These calculated values have been blurred a little, so none is exact.

When Hf3Ca on amorphous SiO2 (remark: a learned potential made the glass) is treated with approximate r²SCAN, the unrelaxed work of separation is about 2.6 J/m².
Question: For the N_O defect in cubic In2O3, what is the metastable transition level below conduction band (+2/+1) in approximate HSE06? Answer: 1.3 eV.
In the case of gallium incorporated in the film on the silicon site surrounded by 2 titanium and 4 silicon atoms (site 1) in sample 6 of silicon contacted with amorphous Ti0.50Si0.50, the segregation energy from the bulk from approximate r²SCAN (Ansatz, on VASP's structure) is -0.79 eV.
The approximate r²SCAN (VASP, relaxed) value of the shift of the electron barrier for the S_Si defect coordinated to 1 Ge and 3 Si at site 1 in plane 4 of Si0.5Ge0.5/a-Ti0.33(Si,Ge)0.67 junction sample 4 is about -0.46 eV.
Based on approximate HSE06, the segregation energy (from the interior of In0.5Al0.5As) for antimony substituted for arsenic or phosphorus at the interface between In0.5Al0.5As and the InP(001) substrate (areal density 1.43 × 10¹⁴ cm⁻²) is estimated at -0.07 eV.
Method: approximate PBE0; property: transition level above valence band (+1/0); structure: Ti on Al's site next to Zn on Al's site in alpha-Al2O3 (R-3c); value: 0.78 eV.
Q: What is the approximate HSE06 binding energy (positive if they attract) (between neutral defects) for the (Zr_Hf–H_i) defect complex in m-HfO2? A: 0.48 eV.
Here the solute-vacancy binding energy (positive if they attract) for the Nb–vacancy pair moving on the Ru sublattice in Ru (P6_3/mmc, no. 194, hcp) is given by approximate r²SCAN as about 0.25 eV.
Approximate r²SCAN lowest energy found relative to the nearest pair (charge -1, 5.91 Å apart) for the (P_In–Vac_In) defect complex in zinc-blende InP (F-43m, no. 216) (remark: P_In–v_In can rearrange into a lower defect): 0.33 eV.
Approximate HSE06 | the (H_i–H_i) defect complex in cubic Y2O3 | transition level above valence band (0/-2) | about 3.58 eV
In this work, the electron barrier from the first layer into the second for the In0.3125Al0.6875As0.8125Sb0.1875/GaAs1−xSbx (x = 0.5) heterojunction, (001) orientation, at the in-plane lattice constant of InP at the approximate HSE06 + SOC level is -0.51 eV.
The value we adopt for the approximate r²SCAN+rVV10 work of separation of a cubic GaN(110)/cubic C(110) stack is 3.23 J/m².
The predicted shift of the band offsets (In0.5Ga0.5P less GaAs) for Al in place of Ga or In at the interface of In0.5Ga0.5P on GaAs(001) (0.78×10¹⁴ per cm²), using approximate r²SCAN, is -0.01 eV.
Q: What is the approximate r²SCAN+rVV10 with HSE06 band edges conduction offset (film less substrate) for a rhombohedral Th3N4(0001)/orthorhombic SiSe2(100) stack? A: about 0.92 eV.
The approximate HSE06 data give the migration barrier (in all three dimensions) for Au interstitial migration in Y3Al5O12 (Ia-3d, no. 230, garnet, q=-1) (remark: r2SCAN's barrier changed by +0.37 eV from the smaller supercell to the larger, so it may not be converged in the cell's size; In r2SCAN a form with the displaced host atom further from the guest, or the host further rearranged, lies up to 0.9 eV below the lowest compact form) as about 1.0 eV.
